ML-r²SCAN+U predicts that a CuCdFeSnO5(010) slab in Pmn2_1, orthorhombic has an ionization energy of 5.2 eV.

ML-r2SCAN meta-GGA predicts that a TlCuZnSiS4(310) slab in Pc, monoclinic has an ionization energy of 5.1 eV.

ML-r2SCAN meta-GGA gives the (110) surface of CrRuIrAl in F-43m an ionization energy of 4.7 eV.

ML-r2SCAN meta-GGA predicts that a HfZrRuPtSnTe(010) slab in Pmm2, orthorhombic has an ionization energy of 3.8 eV.